Estimates, from a fitted model

# ML-estimated Debye temperature Θ_D [K]; ML-estimated room-temperature thermal conductivity [W/(cm K)]; ML-estimated incompressibility [GPa]; ML-estimated volume per atom [Å³/atom]
As₄Ca₂Ge₃ (#14) = 295 0.027 54 22.9
Ge₀.₁Sn₀.₉O₂ = 556 0.37 214 11.57
Ge₃O₁₀Rb₂Sc₂ (#5) = 422 0.026 78 14.78
I4mm YAgIn3 = 209 0.28 66 23.4
Fe₂₃Te₆ = 256 0.08 97 14.53
PtSmS = 250 0.079 116 20.1
CCoSc₂ = 421 0.09 119 15.24
Ni₂SnTa = 216 0.14 174 14.46
Au₂Sb = 166 0.25 105 20.0
iron sesquisulfide (Fe₂S₃) = 376 0.051 62 15.86
Cr₂N₈Na₁₄O = 416 0.028 49.4 14.72
LaNi₂As₀.₈P₁.₂ = 367 0.13 103 16.02
K5Tb3GeO9 = 355 0.016 75 16.91
AlCrPSb = 333 0.070 77 19.52
LuNiSi = 323 0.16 129 16.05
zirconium(IV) bromide (ZrBr₄) = 127 0.009 10.6 33.3
Al₄As₄MgS = 361 0.11 68 22.7
GeMnMo₂Ni₆Pt = 376 0.075 216 12.59
Co₂Hg₂LiO₉ = 246 0.020 49.9 13.55
As₅La₃Zr = 272 0.064 80 23.9
Ga₅Li₃S₁₆Zn₇ = 338 0.040 59 20.0
Pd₂Sb (#71) = 195 0.16 131 16.96
GaSn₂ = 201 0.34 52 24.5
CrCu₃Li₃P₄ = 372 0.041 72 14.23
CdNiSn = 258 0.57 95 18.33
C₂CoV = 712 0.26 258 8.95
Al₂PrRu₅ = 307 0.11 167 15.95
Co₂Ge₉Hf = 382 0.13 119 16.18
ErMo₆Te₈ = 206 0.015 58 24.3
MgPd₁.₂₅Sb₀.₃Sn₀.₇ = 270 0.38 90 18.90
OPTi₂ = 603 0.15 176 12.67
Cr0.6Nb0.4 = 445 0.33 223 14.46